{"compound": "V₂Y₂CaSi₃O₁₂", "space_group": "No. 142", "method": "ML-r²SCAN", "CBM effective mass [m0]": 1.66}
{"compound": "Ta₃Sr₂SbO₁₂", "space_group": "No. 12", "method": "ML-r²SCAN", "CBM effective mass [m0]": 0.97}
{"compound": "PbCaLi₂O₄", "space_group": "No. 1", "method": "ML-r²SCAN", "CBM effective mass [m0]": 0.51}
{"compound": "La2Mg2TlCu3S8", "space_group": "Cmcm", "method": "ML-r²SCAN", "CBM effective mass [m0]": 0.83}
{"compound": "ordered Mg₀.₄Cd₀.₄Zn₀.₂Se", "space_group": "No. 119", "method": "ML-r²SCAN+rVV10", "CBM effective mass [m0]": 0.167}
{"compound": "double perovskite ZnCa₂TeO₆", "method": "ML-r²SCAN+U", "CBM effective mass [m0]": 0.44}
{"compound": "ordered Al₀.₅Ga₀.₅ZnAgS₃", "space_group": "No. 2", "method": "ML-r²SCAN+rVV10", "CBM effective mass [m0]": 0.236}
{"compound": "CsLi6NpO6", "space_group": "R-3m", "method": "ML-r²SCAN", "CBM effective mass [m0]": 19.8}
{"compound": "Cu₃O₆Se", "space_group": "No. 2", "method": "ML-r²SCAN", "CBM effective mass [m0]": 3.6}
{"compound": "BaBO₃H", "space_group": "No. 14", "method": "ML-r²SCAN", "CBM effective mass [m0]": 0.55}
{"compound": "DySr₇As₇S₈", "space_group": "No. 12", "method": "ML-r²SCAN+rVV10", "CBM effective mass [m0]": 0.39}
{"compound": "AlPb₂AgF₈", "space_group": "No. 10", "method": "ML-r²SCAN", "CBM effective mass [m0]": 0.92}
{"compound": "Zn₁₂CuTlS₁₄", "space_group": "No. 146", "method": "ML-r²SCAN+rVV10", "CBM effective mass [m0]": 0.247}
{"compound": "Na4U3YN8", "space_group": "C2", "method": "ML-r²SCAN", "CBM effective mass [m0]": 10.8}
{"compound": "Sr2YSbO6", "space_group": "C2/m", "method": "ML-r²SCAN", "CBM effective mass [m0]": 0.47}
{"compound": "K₆IF₅", "space_group": "No. 12", "method": "ML-r²SCAN+rVV10", "CBM effective mass [m0]": 0.49}
{"compound": "SnF₃", "space_group": "No. 15", "method": "ML-r²SCAN", "CBM effective mass [m0]": 0.85}
{"compound": "InBi₃O₆", "space_group": "No. 148", "method": "ML-r²SCAN+rVV10", "CBM effective mass [m0]": 1.05}
{"compound": "K2PuBr6", "space_group": "C2/m", "method": "ML-r²SCAN+U+rVV10", "CBM effective mass [m0]": 15.8}
{"compound": "FeAlPBr₃", "space_group": "No. 122", "method": "ML-r²SCAN+rVV10", "CBM effective mass [m0]": 7.5}
{"compound": "ZnRa₃O₄", "space_group": "No. 31", "method": "ML-r²SCAN", "CBM effective mass [m0]": 0.36}
{"compound": "N₁₁H₁₁FFeSi", "space_group": "No. 9", "method": "ML-r²SCAN+rVV10", "CBM effective mass [m0]": 24.7}
{"compound": "CoP₂S₆", "space_group": "No. 5", "method": "ML-r²SCAN+rVV10", "CBM effective mass [m0]": 3.2}
{"compound": "TaMg₃Rb₃Si₅O₁₇", "space_group": "No. 65", "method": "ML-r²SCAN", "CBM effective mass [m0]": 1.15}